Predictions of a model fitted to DFT for materials that may not exist.

When a cubic germanium(111)/rock-salt lutetium nitride (100) heterostructure is calculated with ML-r2SCAN+rVV10 with HSE06 band edges, the hole barrier from Ge into LuN is 0.8 eV.
We ran ML-r2SCAN+rVV10 with HSE06 band edges on a cubic KHgF₃(110)/cubic lead titanate (100) heterostructure and found that its hole barrier from KHgF₃ into PbTiO₃ is -0.7 eV.
We ran ML-r2SCAN+rVV10 with HSE06 band edges on a trigonal aluminum phosphate (0001)/cubic silicon(100) heterostructure and found that its hole barrier from AlPO₄ into Si is -4.7 eV.
We ran ML-r2SCAN+rVV10 with HSE06 band edges on Cmc21 Si2N2O(110) on P-3m1 La2O3(0001), fit 2 and found that its hole barrier from Si₂N₂O into La₂O₃ is 0.5 eV.